# Predictions of a model fitted to DFT (not first-principles results)

ML-r²SCAN run on SrHf₄Te₈ (R3̄m) finished: shear modulus = 20.1 GPa
ML-r²SCAN run on ScRu₂P (Cmcm), (021) facet finished: work function = 3.98 eV
ML-r2SCAN+rVV10 with HSE06 band edges run on film of TiN(001) on CaO(001) finished: electron barrier = 1.88 eV
ML-r²SCAN run on amorphous Al86C14 oxynitride with 50% N (remark: a learned potential made the glass) finished: static dielectric constant = 9.5
ML-r2SCAN+rVV10 run on KNa3TlGa3BiSb15 (Pm), temperature: 300 finished: mean lattice thermal conductivity with one isotope of each element at 300 K by the Boltzmann equation in r2SCAN = 0.49 W/(m K)
ML-r²SCAN run on Ca₃Co₂Ir₄ (C2/m) finished: plasma frequency = 2.66 eV
ML-r²SCAN run on TiB₄O₈ (I4̄), (100) facet finished: surface energy = 0.50 J/m2
ML-r²SCAN run on amorphous boron strontium oxide (Sr/(B+Sr) = 0.15) (remark: a learned potential made the glass) finished: static dielectric constant = 5.58
ML-r2SCAN+rVV10 run on amorphous aluminum tin oxide (Sn/(Al+Sn) = 0.04) (remark: a learned potential made the glass) finished: formation energy = -3.12 eV/atom
ML-r2SCAN+rVV10 run on film of Ag(111) on quartz-type SiO₂(0001) (remark: this method failed a lab check) finished: work of separation = 0.31 J/m²
ML-r²SCAN run on Y₃Ni₆Ge₅ (Immm), (411) facet finished: surface energy = 1.41 J/m2
ML-HSE06 + SOC run on interface of In₀.₃₇₅Ga₀.₆₂₅As₀.₇₅P₀.₂₅ with GaAs, coherently strained to (001)-oriented InP (remark: this method failed a lab check) finished: hole barrier from the first layer into the second = -0.17 eV
ML-HSE run on a-As–Te–Se (26 at.% As, 24 at.% Te and 50 at.% Se) (remark: a learned potential made the glass) finished: predicted gap without tail states = 1.76 eV
ML-r²SCAN run on AuGaSiO₅ (Cmcm) finished: formation energy = -1.72 eV/atom
ML-r2SCAN+rVV10 with HSE06 band edges run on I-42d CuGaS2(110) on Fm-3m Rb2SnCl6(110) finished: valence offset (film less substrate) = 2.77 eV
ML-r2SCAN with HSE06 band edges run on LaAlSe₂ (Pm), point defect Va_Al (remark: further charges may be stable) finished: transition level above valence band (0/-1) = 0.07 eV
ML-r²SCAN run on KNb₁₃O₃₃ (C2/m) finished: electron effective mass = 0.92 m_e
ML-r²SCAN run on Hg₂Cd₂CoTe₅ (I4̄m2) finished: electronic permittivity by r2SCAN = 10.6
ML-r²SCAN run on Ba₂TeSe₅ (Cmm2) finished: bulk modulus = 30.2 GPa
ML-r²SCAN run on Mg3CuGa3Ge2 (P-62m) finished: shear modulus = 32.5 GPa
ML-r2SCAN+rVV10 with HSE06 band edges run on I4/mmm CsAuCl3(001) on F-43m AlAs(110) finished: valence offset (film less substrate) = -0.22 eV
ML-r²SCAN run on Ca₂HfZrO₆ (P4₂/n) (remark: without LO-TO splitting) finished: highest zone-center phonon = 798 cm-1
ML-r²SCAN run on Pr2Co2SnC (Immm) finished: bulk modulus = 92 GPa
ML-r2SCAN+rVV10 with HSE06 band edges run on SnTe(110)/GaAs(110) finished: valence offset (film less substrate) = 0.51 eV
ML-r²SCAN run on Li₆TaSb₂AsO₁₂ (Pca2₁) finished: hole mass = 4.3 m_e
ML-r2SCAN with HSE06's shift run on amorphous B69Te22P9 oxide (remark: a learned potential made the glass; this method failed a lab check) finished: predicted Tauc gap = 4.30 eV
ML-r2SCAN+rVV10 run on Tl(0001) on W-ended WC(0001) (tungsten carbide structure) (remark: this method failed a lab check) finished: work of separation = 2.06 J/m²
ML-r2SCAN+rVV10 run on Sn₆Sb₃As (R3m), (0001) facet finished: surface energy = 0.38 J/m2
ML-r2SCANh run on BaGeSe₃ (P6₃) finished: static dielectric constant = 11.5
ML-r2SCAN+rVV10 run on amorphous C52Al48 at 2.469 g/cm³ (remark: a learned potential made the glass) finished: formation energy = 0.19 eV/atom
ML-r²SCAN run on Tl₆TeO₆ (R3̄) finished: hole mass = 1.91 m_e
an ML model of the study of a defect (r2SCAN, against HSE06's band edges) run on orthorhombic Ta₃N₅, point defect Cuᵢ (remark: further charges may be stable) finished: defect's formation energy in mid-gap, under the growth that favours it = 0.42 eV